Calculated results with some random noise added

[approximate HSE06] monoclinic HfO2, C-on-O substitution and the W_Hf substitutional defect side by side (remark: C_O–W_Hf can rearrange into a lower defect): thermodynamic 0/-1 level above the valence band = 4.43 eV